Surrogate-model predictions for real and hypothetical materials (not simulated directly).

Q: What does ML-r²SCAN+rVV10 with HSE06 band edges give for SnS(100) on 6H SiC(0001)B?
A: The valence-band offset (SnS minus SiC) is 0.64 eV.

Q: What does an ML model of a dielectric-dependent hybrid + SOC give for La0.5Y0.5ScO3/SrHf0.25Ti0.75O3 on BaTiO3(001) (remark: this method failed a lab check)?
A: The conduction-band offset (SrHf0.25Ti0.75O3 minus La0.5Y0.5ScO3) is -2.57 eV.

Q: What does ML-r2SCAN meta-GGA give for the Cu host with F solute at T = 450 K?
A: The grain boundary segregation free energy is -0.99 eV.

Q: What does ML-r2SCAN meta-GGA give for Be3Ru on amorphous Al2O3 (remark: a learned potential made the glass)?
A: The rigid work of separation is 2.98 J m-2.

Q: What does ML-r²SCAN+rVV10 give for Sr3CaCu6Br17Cl3 (space group P-1)?
A: The valence-band hole effective mass is 6.9 m_e.

Task: estimate the ML-r2SCAN meta-GGA result for Cu2ZnPtSi2 (space group P4mm).
Answer: bulk elastic modulus 144 GPa

Task: estimate the ML-r2SCAN meta-GGA result for hexagonal GaYGe(0001) (space group P6_3/mmc).
Answer: E_vac − EF 3.71 eV

Task: estimate the ML-r²SCAN+rVV10 with HSE06 band edges result for single-layer Bi2Te3 contacted by Ag(111) (remark: this method failed a lab check).
Answer: electron barrier height -0.83 eV